Output of a DFT surrogate for possibly hypothetical materials (not calculations)

[ML-r2SCAN] a-HfO2 with a SiNb overlayer (remark: a learned potential made the glass; this method failed a lab check): effective metal work function = 3.9 eV
[ML-HSE06 on a learned potential's paths] AgVCr2O6 (space group C2/c), silver diffusion via vacancies, ion charge: 1, path: the easiest: migration energy = 0.7 eV